Machine-learning estimates for possibly hypothetical materials (not simulated directly)

ML-r²SCAN gives the interface between Li and InGaP₂(110) an interface energy per unit area of -2.92 J m⁻².

ML-r²SCAN predicts that the interface between K and CdSe(000-1) has an interface energy per unit area of -2.06 J m⁻².

ML-r²SCAN predicts that the interface between FeAl and In₂AsP(110) has an interface energy per unit area of 0.94 J m⁻².

ML-r²SCAN predicts that the interface between AgZn and GaAs(110) has an interface energy per unit area of 0.81 J m⁻².

ML-r²SCAN predicts that the interface between YGa and AlP(001) has an interface energy per unit area of -0.37 J m⁻².

ML-r²SCAN predicts that the interface between ScSe and AlGaN₂(0001) has an interface energy per unit area of -0.31 J m⁻².

ML-r²SCAN gives ScPd3 on GaAs(001) an interface energy per unit area of 0.43 J m⁻².

ML-r²SCAN predicts that the interface between ZrGe₂ and Ge(100) has an interface energy per unit area of 0.97 J m⁻².

ML-r²SCAN gives the interface between TiSi₂ and AlGaAs₂(110) an interface energy per unit area of 1.25 J m⁻².

ML-r²SCAN predicts that the interface between CuAl and AlP(001) has an interface energy per unit area of 1.19 J m⁻².

ML-r²SCAN predicts that VNi3 on GaAs(001) has an interface energy per unit area of 1.01 J m⁻².

ML-r²SCAN predicts that the interface between Au₂Pb and InGaAs₂(110) has an interface energy per unit area of 0.41 J m⁻².

ML-r²SCAN gives the interface between HfGe₂ and ZnO(10-10) an interface energy per unit area of -1.99 J m⁻².

ML-r²SCAN predicts that the interface between TiCr₂ and BeTe(001) has an interface energy per unit area of 0.89 J m⁻².

ML-r²SCAN predicts that the interface between TiAl₃ and GaSb(110) has an interface energy per unit area of 1.13 J m⁻².

ML-r²SCAN gives the interface between La and AlAs(110) an interface energy per unit area of -2.63 J m⁻².